Machine-learning estimates, not calculations

crystal  space group  system  functional  remark  result
wurtzite ZnO  P63mc  Ca on Zn's site next to interstitial N  ML-predicted DFT-HSE06  shallow levels aren't counted  transition level above valence band (+2/+1) 0.45 eV
HfO2  Pca21  Mg on Hf's site next to S on O's site  ML-predicted DFT-HSE06  shallow levels aren't counted  transition level above valence band (+4/+2) 1.6 eV
h-BN  P6_3/mmc  Sb–Lu complex (Sb_B–Lu_B)  ML-DFT-HSE06  shallow levels aren't counted  transition level above valence band (+1/0) 2.6 eV
beta-Si3N4  P6_3/m  Te–C complex (Te_N–C_N)  estimated DFT-HSE06  shallow levels aren't counted  transition level above valence band (+3/+2) 0.11 eV
alpha-Al2O3  R-3c  P–C complex (P_Al–C_Al)  ML-estimated DFT-HSE06  shallow levels aren't counted  transition level above valence band (+1/0) 4.73 eV
3C-SiC  F-43m  Bi–B complex (Bi_Si–B_C)  ML-estimated DFT-HSE06  shallow levels aren't counted  transition level above valence band (+1/0) 0.27 eV
HfSiO4  I41/amd  C on O's site next to La on Hf's site  ML-DFT-HSE06  shallow levels aren't counted  transition level above valence band (+5/+3) 2.1 eV
alpha-quartz SiO2  P3221  C on O's site next to Y on Si's site  ML-predicted DFT-HSE06  shallow levels aren't counted  transition level above valence band (-1/-2) 5.83 eV